Estimated by a model fitted to DFT

## film of Re(0001) on LiCl(110)
ML-r2SCAN+rVV10 results
remark: this method failed a lab check: a work of adhesion's change between two substrates
W_sep: 0.5 J/m2

## P4/nmm TmOI(001) with a Fm-3m PtIn2(110) overlayer
ML-r2SCAN+rVV10 results
remark: this method failed a lab check: work of separation
W_sep: 0.5 J/m2

## F-43m Li2AgSb(110) with a Fm-3m CaF2(110) overlayer
ML-r2SCAN+rVV10 results
W_sep: 1 J/m2

## film of CuAu(101) on HfSi2(101)
ML-r2SCAN+rVV10 results
remark: this method has passed no lab check, and failed one on pairs that react
W_sep: 2.5 J/m2

## P-3m1 CaMg2Bi2(10-11) with a Pm-3m SmRh(111) overlayer
ML-r2SCAN+rVV10 results
remark: this method failed a lab check: work of separation
W_sep: 1.7 J/m2

## Pbcn Mo2C(101) on P-6m2 MoC(10-10)
ML-r2SCAN+rVV10 results
W_sep: 5.1 J/m2

## P-3m1 TiSe2(0001) with a P6_3/mmc TaS2(0001) overlayer
ML-r2SCAN+rVV10 results
W_sep: 0.3 J/m2

## R32 Ni3S2(10-11) on Pnma CaSnO3(010)
ML-r2SCAN+rVV10 results
remark: this method failed a lab check: work of separation
W_sep: 1.4 J/m2

## Fm-3m Cu(100) on Pnma Co2Si(100)
ML-r2SCAN+rVV10 results
W_sep: 3.8 J/m2

## Fm-3m Mg2Sn(110) with a Fm-3m NaCl(110) overlayer
ML-r2SCAN+rVV10 results
W_sep: 0.5 J/m2

## Fm-3m Th(111) on Pm-3m ThTe(110)
ML-r2SCAN+rVV10 results
W_sep: 1.8 J/m2

## P6/mmm LaCu2(0001) with a Fd-3m LaNi2(100) overlayer
ML-r2SCAN+rVV10 results
W_sep: 2.8 J/m2

## R-3c TeO3(01-12) with a P2_1/c Pd7Se2(100) overlayer
ML-r2SCAN+rVV10 results
remark: this method failed a lab check: work of separation
W_sep: 2.3 J/m2

## Pa-3 SrN2O6(110) with a P-6m2 ZrTe(10-10) overlayer
ML-r2SCAN+rVV10 results
remark: this method failed a lab check: work of separation
W_sep: 0.3 J/m2

## Fm-3m Pt(100) with a Fm-3m ScB12(100) overlayer
ML-r2SCAN+rVV10 results
W_sep: 4.8 J/m2

## film of Sn(100) on Mo-terminated Mo3Si(001)
ML-r2SCAN+rVV10 results
remark: this method has passed no lab check, and failed one on pairs that react
W_sep: 2.6 J/m2

## Pnma SrCO3(001) with a Pm-3m TbHg(111) overlayer
ML-r2SCAN+rVV10 results
remark: this method failed a lab check: work of separation
W_sep: 1.3 J/m2

## Fm-3m ScSe(100) with a P6/mmm VB2(10-12) overlayer
ML-r2SCAN+rVV10 results
W_sep: 2.1 J/m2

## Ibam Ti6Ge5(011) with a Fm-3m YH2(111) overlayer
ML-r2SCAN+rVV10 results
W_sep: 1.9 J/m2

## Pm-3m SrTiO3(110) with a Pm-3m HfRu(100) overlayer
ML-r2SCAN+rVV10 results
remark: this method failed a lab check: work of separation
W_sep: 2.8 J/m2

## I4mm BaSrTi2O6(110) [perovskite (100)] with a P4_32_12 Cu2S(101) overlayer
ML-r2SCAN+rVV10 results
W_sep: 0.7 J/m2

## P6_3mc MoN(10-10) with a Fm-3m InTe(100) overlayer
ML-r2SCAN+rVV10 results
W_sep: 1.3 J/m2

## P-6m2 TaN(11-20) with an I4/m Nb21S8(110) overlayer
ML-r2SCAN+rVV10 results
W_sep: 4.4 J/m2

## Pbcm CaNb2O4(100) with a Fm-3m TiN(100) overlayer
ML-r2SCAN+rVV10 results
remark: this method failed a lab check: work of separation
W_sep: 1.4 J/m2

## R-3m B6As(01-12) with a P6/mmm HfB2(0001) overlayer
ML-r2SCAN+rVV10 results
remark: this method failed a lab check: work of separation
W_sep: 5.2 J/m2

## F-43m BN(110) with a Pm-3m LaZn(100) overlayer
ML-r2SCAN+rVV10 results
remark: this method failed a lab check: work of separation
W_sep: 1.8 J/m2

## P6_3/mmc Hf2S(0001) with a P-62m TaN(10-11) overlayer
ML-r2SCAN+rVV10 results
W_sep: 4.6 J/m2

## F-43m ZnTe(110) with a Fd-3m Fe3O4(100) overlayer
ML-r2SCAN+rVV10 results
remark: this method failed a lab check: work of separation
W_sep: 0.6 J/m2

## R-3m Bi(01-12) with a Fm-3m Au(111) overlayer
ML-r2SCAN+rVV10 results
W_sep: 1.4 J/m2

## Fm-3m PbSe(111) with a R-3 YI3(0001) overlayer
ML-r2SCAN+rVV10 results
W_sep: 0.2 J/m2

## film of V(110) on rutile-type SiO2(100)
ML-r2SCAN+rVV10 results
remark: this method failed a lab check: a work of adhesion's change between two substrates
W_sep: 1.7 J/m2

## Fm-3m MgSe(100) with a P-4m2 AlGaAs2(100) [zincblende (110)] overlayer
ML-r2SCAN+rVV10 results
W_sep: 0.7 J/m2